Values estimated by a neural network for known or invented materials (not simulated directly):

an ML model of the study of a defect (r2SCAN, against HSE06's band edges) predicts that an In_{Cd} center in Sr₂CdP₂ (space group Cmc2₁, #36) (remark: further charges may be stable) has a defect formation energy at mid-gap under the most favorable growth conditions of 0.19 eV. ML-r2SCAN with HSE06 band edges predicts that Au on S's site in Cu2Al2Se3S (space group C2) (in the growth that favours it most) (remark: further charges may be stable) has an energy of defect formation with the Fermi level at the gap centre of 1.66 eV. ML-r2SCAN with HSE06 band edges predicts that a Hᵢ center in SrTi₆O₁₃ (space group P-1, #2) (at the chemical potential limit most favorable to the defect) (remark: further charges may be stable) has an energy of defect formation with the Fermi level at the gap centre of -0.34 eV. ML-r2SCAN+rVV10 with HSE06 band edges predicts that Bi on Ge's site in GeSe2 (space group P21/c) (in the growth that favours it most) (remark: further charges may be stable) has an energy of defect formation with the Fermi level at the gap centre of 1.26 eV. ML-r2SCAN with HSE06 band edges predicts that a Cd_{Cu} center in Cu₂CdGeS₄ (copper cadmium germanium sulfide) (space group Pmn2₁, #31) (at the chemical potential limit most favorable to the defect) (remark: further charges may be stable) has an energy of defect formation with the Fermi level at the gap centre of 0.58 eV. an ML model of the study of a defect (r2SCAN, against HSE06's band edges) predicts that a Liᵢ center in HfZrO₄ (HZO) (space group P-4m2, #115) (remark: further charges may be stable) has a defect formation energy at mid-gap under the most favorable growth conditions of -0.23 eV. ML-r2SCAN+rVV10 with HSE06 band edges gives a V_{Al} center in Al₄Sb₃P (space group P-43m, #215) (at the chemical potential limit most favorable to the defect) (remark: further charges may be stable) an energy of defect formation with the Fermi level at the gap centre of 2.74 eV. ML-r2SCAN with HSE06 band edges predicts that a V_{Mg} center in MgSiAsP (space group Cc, #9) (at the chemical potential limit most favorable to the defect) (remark: further charges may be stable) has an energy of defect formation with the Fermi level at the gap centre of 2.15 eV. an ML model of the study of a defect (r2SCAN, against HSE06's band edges) predicts that a Ge_{H} center in C₉H₇NS (space group C2/c, #15) (remark: further charges may be stable) has a defect formation energy at mid-gap under the most favorable growth conditions of 2.77 eV. ML-r2SCAN with HSE06 band edges gives N on B's site in Ga6B3NO16 (space group Cc) (in the growth that favours it most) (remark: further charges may be stable) an energy of defect formation with the Fermi level at the gap centre of 4.18 eV. an ML model of the study of a defect (r2SCAN, against HSE06's band edges) gives a Cuᵢ center in SrZrO₃ (strontium zirconate) (space group Pnma, #62) (remark: further charges may be stable) a defect formation energy at mid-gap under the most favorable growth conditions of 2.72 eV. ML-r2SCAN with HSE06 band edges predicts that Sb on O's site in GaTaO4 (space group P2/c) (in the growth that favours it most) (remark: further charges may be stable) has an energy of defect formation with the Fermi level at the gap centre of 3.65 eV.